Task: estimate the ML-HSE06 result for La4Ga3ScO12 (P-1).
Answer: estimated band gap Eg 6.0 eV

Task: estimate the ML-DD-RSH-CAM result for a N-for-Te substitution in Ag2Al2Te3S (C2) (remark: further charges may be stable).
Answer: charge-state transition level (-/0) referenced to the VBM 0.1 eV

Task: estimate the ML-r2SCAN+rVV10 result for Cs4Sr3PuHgS8 (P4mm).
Answer: effective hole mass 1.8 m₀

Q: What does ML-r2SCAN and r2SCAN+rVV10 give for BaAg2SnSeTe3 (P1)?
A: The static εr is 15.

Q: What does ML-r2SCAN+rVV10 with HSE06 band edges give for Ga(010) on BaWO4(001)?
A: The Ec − EF at the interface is 1.9 eV.

Q: What does ML-r2SCAN give for the (001) surface of B6C (C2/m)?
A: The γ_surf is 2.9 J m-2.

Task: estimate the ML-r2SCAN result for Sc2C2Se (C2/m).
Answer: enthalpy of formation -1.0 eV per atom

Q: What does ML-RPBE give for TiV2Pd2(201) surface (P4/mbm)?
A: The RPBE ΔE_ads(*H) is -0.8 eV.

Q: What does ML-HSE06 give for Hf5ZrSc3TaN10 (Cmm2)?
A: The estimated band gap Eg is 0.0 eV.

Q: What does ML-r2SCAN give for amorphous Sb82Al16P2 oxide (remark: a learned potential made the glass)?
A: The dielectric constant κ (static) is 13.

Task: estimate the ML-HSE06 result for RaGd2SbRhF14 (P1).
Answer: estimated band gap Eg 4.0 eV

Q: What does ML-r2SCAN give for amorphous Al65Co31Ti4 oxide (remark: a learned potential made the glass)?
A: The dielectric constant κ (static) is 11.